Learned estimates of DFT results for known or invented materials (not calculations):

| crystal | symmetry | case | theory | remark | result |
|---|---|---|---|---|---|
| Li<sub>6</sub>NCl<sub>3</sub> | Ibca, #73 | chlorine self-interstitial (Cl<sub>i</sub>) | ML-DD-RSH-CAM | further charges may be stable | (0/+) donor level above the valence band 1.8 eV |
| Pb (001) on monoclinic tungsten trioxide-structured WO<sub>3</sub> (010) | - | - | ML-r²SCAN+rVV10 | this method failed a lab check | work of interfacial separation per unit area 0.5 J/m2 |
| LaBi<sub>3</sub>Ge<sub>3</sub>Se<sub>3</sub>S<sub>9</sub> | Cc, #9 | - | ML-HSE | - | enthalpy of formation -0.6 eV/atom |
| amorphous Zr-doped PbO (16 cation % Zr) | - | - | ML-r²SCAN+rVV10 | a learned potential made the glass | formation energy -1.7 eV/atom |
| Zr4NO | Pnc2 | - | ML-r²SCAN | - | resistivity ρ at 300 K 127 μΩ cm |
| Ti<sub>3</sub>MoC<sub>2</sub> | P-3c1, #165 | - | ML-r²SCAN | - | B<sub>0</sub> 195 GPa |
| B1 NaH (100) on top of orthorhombic PtF<sub>4</sub> (010) | - | - | ML-r²SCAN+rVV10 | this method failed a lab check | interface separation energy 1.8 J/m2 |
| LiSbS<sub>2</sub> | Fd-3m, #227 | (111) face | ML-r²SCAN+rVV10 | - | E<sub>vac</sub> − E<sub>VBM</sub> 4.4 eV |
| Nb<sub>6</sub>Si | C2/m, #12 | single Nb ↔ Si site swap, charge: 0 | ML-r²SCAN | - | total energy change on exchanging the positions of two nearby atoms 0.9 eV |
| bilayer SeBr<sub>2</sub> | - | - | ML-r²SCAN+rVV10 | this method failed a lab check | separation work 0.22 J/m2 |
| film of hexagonal Hf<sub>5</sub>Ge<sub>3</sub> (10-10) on rhombohedral Sb<sub>2</sub>TeSe<sub>2</sub> (0001) | - | - | ML-r²SCAN+rVV10 with HSE06 band edges | this method failed a lab check | Schottky barrier Φ<sub>n</sub> -0.1 eV |
| Mo2N | Pbcn | (010) surface | ML-r²SCAN | - | workfunction 4.1 eV |
| bilayer MgGa2Se4 | - | - | ML-r²SCAN+rVV10 | this method failed a lab check | separation work 0.25 J/m2 |
| Ta<sub>4</sub>ZnNi<sub>9</sub>O<sub>20</sub> | R3m, #160 | v<sub>Ni</sub> migration, ion charge: 2, path: the easiest | ML-r²SCAN+U on a learned potential's paths | - | barrier height for migration 1.5 eV |
| V<sub>4</sub>CuPd<sub>7</sub> | P4/mmm, #123 | - | ML-HSEsol | - | estimated energy gap 0.0 eV |
| Ga<sub>2</sub>SiO<sub>5</sub> | C2, #5 | - | ML-SCAN | - | enthalpy of formation -2.4 eV/atom |
| La2Ag2O2TeSe | P4mm | F on O's site | ML-HSE | further charges may be stable | (0/+) donor level above the valence band 2.1 eV |
| crystalline W3MoN4 on amorphous HfSiO4 | - | - | ML-r²SCAN | a learned potential made the glass | W<sub>sep</sub> (unrelaxed) 0.9 J/m2 |
| amorphous germanium-silicon-tellurium (14 at.% Ge, 44 at.% Si and 42 at.% Te) | - | - | ML-r²SCAN+rVV10 | a learned potential made the glass | formation energy 0.1 eV/atom |
| RuAl on a 6H-SiC (0001) substrate | - | - | ML-r²SCAN | - | interfacial energy γ 2.0 J/m2 |
| monolayer BiOBr on 1T-TaS2 | - | - | ML-r²SCAN+rVV10 with HSE06 band edges | this method failed a lab check | Schottky barrier Φ<sub>n</sub> 0.4 eV |
| Sr<sub>3</sub>Mg<sub>2</sub>Cu<sub>2</sub>As<sub>4</sub> | P-3m1, #164 | - | ML-r²SCAN and r²SCAN+rVV10 | - | optical permittivity ε<sub>opt</sub> 10 |
| Ca<sub>2</sub>SrZn<sub>6</sub> | P6/mmm, #191 | - | ML-r²SCAN | - | plasma frequency 5.6 eV |
| TaPt<sub>2</sub> on an InAs (110) substrate | - | - | ML-r²SCAN | - | interfacial energy γ 1.0 J/m2 |
| amorphous germanium-silicon-tellurium (21 at.% Ge, 14 at.% Si and 65 at.% Te) | - | - | ML-r²SCAN+rVV10 | a learned potential made the glass | modulus of elasticity in tension 20 GPa |
| amorphous Si<sub>27.1</sub>Sc<sub>9</sub>Y<sub>3.1</sub>O<sub>37.7</sub>N<sub>23.1</sub> | - | - | ML-r²SCAN | a learned potential made the glass | DC dielectric constant 10 |
| Ti2CrNi2RhAl2 | P-4m2 | - | ML-r²SCAN | - | B<sub>0</sub> 172 GPa |
| strontium metaborate | Pccn, #56 | (010) face | ML-r²SCAN | - | E<sub>vac</sub> − E<sub>VBM</sub> 6.3 eV |
| YCuThTe<sub>4</sub> | P2/m, #10 | copper on the thorium site (Cu<sub>Th</sub>) | ML-r²SCAN with HSE06 band edges | further charges may be stable | (-/0) acceptor level above the valence band 0.1 eV |
| TmTaO4 | P2/c | O vacancy | ML-r²SCAN with HSE06 band edges | further charges may be stable; 4f levels left out | (0/+) donor level above the valence band 3.9 eV |
| Ba<sub>2</sub>RhCd | P4/mbm, #127 | - | ML-r²SCAN | - | estimated energy gap 0.0 eV |
| Y3AsS3 | R-3 | - | ML-HSE06+D3 | - | optical permittivity ε<sub>opt</sub> 6.9 |